Estimates, from a fitted model

For each compound: ML-estimated heat of formation [eV/at.]; ML-estimated indentation hardness [HV]; ML-estimated mean atomic volume [Å³ per atom]; ML-estimated thermal conductivity [W m⁻¹ K⁻¹]
FeF4 (I-43m, #217): -2.02 220 13.08 2.40
Hf3Cu4: -0.15 410 15.95 21.1
Cl2Gd2Sn: -1.83 210 28.5 1.48
Ca2Zr3O8: -3.69 900 13.31 3.86
Yb2Zr2O7: -3.76 1400 12.62 2.51
Re3Te7Cl7: -0.48 170 27.8 1.41
SrLiFeF6: -3.25 250 13.29 2.52
TeAsI: -0.11 100 32.0 1.28
Fe2.2168Al0.5542Mn0.203O4: -2.05 1000 10.35 6.6
La0.66Y0.34H3: -0.61 507 10.76 3.44
NCl4Gd(TeO4)2: -1.31 160 19.72 1.46
BaRbMgBrF4: -3.46 140 19.43 1.25
SrSb: -1.07 200 36.1 1.82
CdZn (Pm-3m, #221): -0.01 38 18.44 96
NiPb: -0.04 270 18.41 38.8
TlO: -0.78 180 17.60 1.95
Na3As11: -0.20 190 25.8 1.36
DyNaSe2: -1.92 170 25.5 2.61
Mn3Ga4Br6O24: -0.96 440 15.17 2.18
Co3Te: -0.02 400 14.16 7.7
CeSi2C: -0.53 698 16.31 13.8
Rb2MoBr6: -1.35 100 32.0 0.71
Mg3Al2O6 (Pa-3): -3.27 1200 9.54 11.3
Mn5.76Cr0.24N5.4: -0.45 1000 9.54 18.8
Ag3IrBr6: -0.48 63 26.2 0.373
CeSiSe4: -1.29 240 26.6 1.26
Cs4ScHgCl9: -2.09 90 33.1 0.377
Ta3F7: -2.68 681 12.96 2.95
Ta2Te9: -0.26 170 29.5 7.1
Co3Pd: -0.03 200 12.14 91
KY2F7: -4.19 220 14.21 2.91
Cs(AgSe)2: -0.59 64 27.6 1.19